formula	symmetry	system	theory	remark	result
orthorhombic Mo3GaC3	#62	(100) slab	ML-r2SCAN	-	WF 4.43 eV
tetragonal Rh2LaSn	#139	-	ML-r2SCAN	-	predicted band gap 0.00 eV
CuBSe2(110) covered by Cu3Au(100)	-	-	ML-r2SCAN+rVV10 with HSE06 band edges	this method failed a lab check	n-SBH 1.47 eV
BaF2(110) covered by Y2C(0001)	-	-	ML-r2SCAN+rVV10 with HSE06 band edges	this method failed a lab check	n-SBH 1.13 eV